Estimated by a model fitted to DFT

HfMo2 (110) (Fd-3m)/HfS3 (001) (P2_1/m) by estimated r2SCAN+rVV10 (remark: this method failed a lab check: work of separation) → work of separation per unit area 2.87 J m-2
Fd-3m HfW2(110) on R-3c LaCuO3(10-14) by estimated r2SCAN+rVV10 → work of separation per unit area 5.8 J m-2
Ni (100) (Fm-3m)/TaN (10-10) (P-6m2) by estimated r2SCAN+rVV10 → work of separation per unit area 3 J m-2
Ac (111) (Fm-3m)/LuPO4 (100) (I4_1/amd) by estimated r2SCAN+rVV10 (remark: this method failed a lab check: work of separation) → work of separation per unit area 0.96 J m-2
Pb(001) on La-ended La2SiO5(010) (X1 oxyorthosilicate structure) by estimated r2SCAN+rVV10 (remark: this method failed a lab check: a work of adhesion's change between two substrates) → interface separation energy 0.53 J m-2
P42/mnm NiF2(101) on Pnma GeS(100) by estimated r2SCAN+rVV10 → work of separation per unit area 0.39 J m-2
CsGeI3 (11-20) (R3m)/LaOCl (001) (P4/nmm) by estimated r2SCAN+rVV10 → work of separation per unit area 0.19 J m-2
NbN (100) (Fm-3m)/Nb (110) (Im-3m) by estimated r2SCAN+rVV10 → work of separation per unit area 3.34 J m-2
TaN (100) (Fm-3m)/Fe4N (100) (Pm-3m) by estimated r2SCAN+rVV10 → work of separation per unit area 3.15 J m-2
KrF2 (101) (I4/mmm)/HfZrO4 (001) (P-1) [baddeleyite (001)] by estimated r2SCAN+rVV10 → work of separation per unit area 1.15 J m-2
Fd-3m ScNi2(111) on P-6m2 WC(11-20) by estimated r2SCAN+rVV10 → work of separation per unit area 4.32 J m-2
P63/mmc LiO(10-10) on Pnma Sb2Se3(100) by estimated r2SCAN+rVV10 → work of separation per unit area 0.25 J m-2
HfC (100) (Fm-3m)/V8N (100) (P4_2/mnm) by estimated r2SCAN+rVV10 → work of separation per unit area 4.02 J m-2
Ta3B2 (111) (P4/mbm)/AuSn (10-10) (P6_3/mmc) by estimated r2SCAN+rVV10 → work of separation per unit area 3.09 J m-2
TiW (110) (Fd-3m) [bcc (110)]/RuTe2 (110) (Pa-3) by estimated r2SCAN+rVV10 (remark: this method failed a lab check: work of separation) → work of separation per unit area 3.31 J m-2
Cmcm ScSi(111) on I4/mmm MoSi2(101) by estimated r2SCAN+rVV10 → work of separation per unit area 2.69 J m-2